A fitted model's guesses for possibly hypothetical materials (not calculations)

LiY2NbO6 (space group I4/m) by ML-DFT-r2SCAN → splitting of the top two valence bands 0.067 eV
Pd7Ag3 (space group C2/m) by ML-DFT-r2SCAN → vibrational free energy at 1000 K -448 meV per atom